At the ML-r²SCAN+rVV10 level, a (011̄1) slab of BeCd₂Te₃ (space group P3̄m1) (from the bulk band edges) shows a VBM depth below vacuum of 5.20 eV. According to ML-r²SCAN, a film of La₃Ta on HfO₂, with 7 interfacial O atoms per nm² (remark: a learned potential made the glass; this method failed a lab check) has an effective gate work function φ_m,eff of 3.27 eV. At the ML-HSE06 with spin–orbit coupling level, an InGaP (25% In)/AlP heterostructure, coherently strained to (110)-oriented Si₀.₅Ge₀.₅ (remark: this method failed a lab check) shows a valence band offset (In₀.₂₅Ga₀.₇₅P relative to AlP) of 0.53 eV. According to ML-r²SCAN, amorphous SiO₂/HfO₂ with a mixed-oxide dipole layer (75% La, 25% Mo) (remark: a learned potential made the glass; this method failed a lab check; the HfO2 is largely crystalline) has a ΔV_T of -0.517 V. According to ML-r²SCAN, a (101̄4) slab of MnNiFe₂O₆ (space group R3̄) has an E_surf of 1.35 J/m². According to ML-r²SCAN+rVV10, amorphous Zr72Al28 oxide (remark: a learned potential made the glass) has a modulus of elasticity of 144 GPa. At the ML-HSE06 with spin–orbit coupling level, an AlAsP (25% P)/GaAsP (43.75% P) heterostructure, coherently strained to (110)-oriented GaAs (remark: this method failed a lab check) shows a conduction band offset (GaAs₀.₅₆₂₅P₀.₄₃₇₅ relative to AlAs₀.₇₅P₀.₂₅) of 0.14 eV. At the ML-r²SCAN on a learned potential's paths level, vacancy-mediated O self-diffusion in DyGaO₃ (dysprosium orthogallate) (space group R3̄c) (ion charge: -2, path: the easiest) shows a diffusion barrier of 0.44 eV.